ordered ZnSe$_{0.5}$S$_{0.5}$ [No. 122] was studied in ML-r2SCAN, where its size of hydrostatic d equals 0.03 pC/N.
La2SO6 [P212121] was studied in ML-r2SCAN, where its size of hydrostatic d equals 0.00 pC/N.
Within ML-r2SCAN, TlAlSe3 [Cc] is found to have a size of hydrostatic d of 7.07 pC/N.
AgZr$_2$O$_4$(OH) [No. 144] was studied in ML-r2SCAN, where its size of hydrostatic d equals 4.35 pC/N.